Estimated by a model fitted to DFT

At the surrogate r²SCAN+rVV10 level, a hexagonal Co(0001)/zinc-blende ZnTe(110) stack (remark: this method failed a lab check: work of separation) shows an interfacial work of separation of 1.45 J/m2. According to surrogate r²SCAN+rVV10, the rock salt-structured TiC(110)–Y(0001) interface (remark: this method has passed no lab check, and failed one on pairs that react) has an interfacial work of separation of 4.27 J/m2. At the surrogate r²SCAN+rVV10 level, a tetragonal TiAlN$_{2}$(001) [rock salt (100)]/SiC(100) (F$\bar{4}$3m) stack (remark: this method failed a lab check: work of separation) shows an interfacial work of separation of 3.84 J/m2. According to surrogate r²SCAN+rVV10, a cubic MgPd(110)/trigonal SrMg$_{2}$As$_{2}$(10$\bar{1}$1) stack (remark: this method failed a lab check: work of separation) has an interfacial work of separation of 1.11 J/m2. At the surrogate r²SCAN+rVV10 level, a fluorite-type PtIn$_{2}$(111)/hcp Lu(0001) stack shows an interfacial work of separation of 2.59 J/m2. At the surrogate r²SCAN+rVV10 level, Fddd TiSi2(010) on P6/mmm NbB2(0001) shows an interfacial work of separation of 4.19 J/m2. According to surrogate r²SCAN+rVV10, Pm-3n V3Sn(111) on Fm-3m Ca(111) has an interfacial work of separation of 2.19 J/m2. According to surrogate r²SCAN+rVV10, a tetragonal NbPd$_{3}$(001)/rhombohedral NaNO$_{3}$(11$\bar{2}$0) stack (remark: this method failed a lab check: work of separation) has an interfacial work of separation of 1.2 J/m2. According to surrogate r²SCAN+rVV10, a rhombohedral RbYS$_{2}$(11$\bar{2}$0)/hexagonal AcCl$_{3}$(10$\bar{1}$0) stack has an interfacial work of separation of 0.47 J/m2. At the surrogate r²SCAN+rVV10 level, I4/mcm CuAl2(110) on I41md NbP(001) shows an interfacial work of separation of 3.73 J/m2. At the surrogate r²SCAN+rVV10 level, a trigonal Ti$_{3}$O(0001)/WC-type MoP(10$\bar{1}$1) stack shows an interfacial work of separation of 4.8 J/m2. According to surrogate r²SCAN+rVV10, a cubic Ni$_{3}$Ge(100)/tetragonal Cu$_{2}$HgGeS$_{4}$(001) stack (remark: this method failed a lab check: work of separation) has an interfacial work of separation of 2.82 J/m2. According to surrogate r²SCAN+rVV10, a cubic InAs(110)/orthorhombic Zn$_{2}$SnO$_{4}$(010) [spinel (110)] stack has an interfacial work of separation of 1.59 J/m2. According to surrogate r²SCAN+rVV10, an AlB2-type YbSi$_{2}$(11$\bar{2}$0)/orthorhombic PdGe(011) stack has an interfacial work of separation of 1.72 J/m2. According to surrogate r²SCAN+rVV10, a rhombohedral As(0001)/orthorhombic BaCeO$_{3}$(010) stack (remark: this method failed a lab check: work of separation) has an interfacial work of separation of 0.56 J/m2. At the surrogate r²SCAN+rVV10 level, the MnP-structured PtSi(011)–Al(001) interface (remark: this method has passed no lab check, and failed one on pairs that react) shows an interfacial work of separation of 2.19 J/m2. At the surrogate r²SCAN+rVV10 level, Fm-3m HgPo(100) on R-3m ScAlCO(01-12) (remark: this method failed a lab check: work of separation) shows an interfacial work of separation of 1.02 J/m2. At the surrogate r²SCAN+rVV10 level, a monoclinic TaSb$_{2}$(10$\bar{1}$)/tetragonal Ca$_{4}$Sb$_{2}$O(001) stack (remark: this method failed a lab check: work of separation) shows an interfacial work of separation of 0.57 J/m2. At the surrogate r²SCAN+rVV10 level, a hexagonal Nd(0001)/rock-salt InTe(110) stack shows an interfacial work of separation of 1.85 J/m2. According to surrogate r²SCAN+rVV10, a tetragonal Mo$_{5}$Ge$_{3}$(110)/cubic Rb$_{2}$Se(111) stack (remark: this method failed a lab check: work of separation) has an interfacial work of separation of 0.47 J/m2. At the surrogate r²SCAN+rVV10 level, an orthorhombic Rh$_{2}$S$_{3}$(010)/cubic InAs(110) stack shows an interfacial work of separation of 1.24 J/m2. According to surrogate r²SCAN+rVV10, a cubic TaN(100)/rhombohedral BaNiF$_{6}$(10$\bar{1}$0) stack (remark: this method failed a lab check: work of separation) has an interfacial work of separation of 3.38 J/m2. According to surrogate r²SCAN+rVV10, P4/mbm Mo3B2(110) on P63/mmc WS2(0001) (remark: this method failed a lab check: work of separation) has an interfacial work of separation of 1.4 J/m2. According to surrogate r²SCAN+rVV10, a tetragonal Ta$_{5}$Ge$_{3}$(110)/tetragonal PdHg(101) stack has an interfacial work of separation of 3.02 J/m2.